# Learned estimates of DFT results for materials that may not exist

Calculations on monoclinic ordered GeS₀.₅Se₁.₅ (space group Pm) with ML-r²SCAN+rVV10 yield an effective mass of electrons along the crystallographic c axis of 0.51 m_e.
With ML-DFT (r2SCAN), we obtain for orthorhombic CaMg₅Ni₂ (space group Immm) a g(EF) of 0.553 per eV per atom.
Calculations on monoclinic Ca₃ScHf₂As₆ (space group C2/m) with ML-DFT (r2SCAN) yield a best-axis ρλ of 32.8 ×10⁻¹⁶ Ω m².
With ML-DFT (r2SCAN), we obtain for monoclinic ScPd₆Al₂ (space group C2/m) a density of states at the Fermi energy of 0.371 per eV per atom.
With ML-DFT (r2SCAN), we obtain for tetragonal Mo₄Co₅As₅ (space group I4̄) an energy difference between the first and second conduction bands of 0.04 eV.
Calculations on LaY10Be2CoSi8 (space group P4/mmm) with ML-DFT (r2SCAN) yield an average imaginary part of the interband relative permittivity (800–2500 nm) of 23.6.
Calculations on monoclinic Sc₂Ir₂Ga₃Ge (space group Cm) with ML-DFT (r2SCAN) yield a R at λ = 550 nm of 49.5 %.
With ML-DFT (r2SCAN), we obtain for TiCrMnIr (space group F-43m) a reflectance at the local minimum of the reflection spectrum of 51.4 %.